{"compound": "KCsSc2V4O14", "space_group": "P21", "system": "(100) surface", "method": "ML-RPBE", "adsorption energy of N by RPBE [eV]": 2.70}